# Output of a DFT surrogate for real and hypothetical materials (not calculations)

Calculations on Cu2Ni3Sb4Te4Se4 (Pmn21) with ML-HSE06 yield an estimated band gap of 0.00 eV.